Output of a DFT surrogate for real and hypothetical materials (not calculations).

ML-r2SCAN+rVV10 with HSE06 band edges run on Zn(0001)/YF3(010) (β-YF3 structure) stack finished: Schottky barrier Φn = 3.57 eV
ML-r2SCAN+rVV10 with HSE06 band edges run on NiAl(110) on B2O3(01−11) (trigonal boria structure) finished: Schottky barrier Φn = 3.33 eV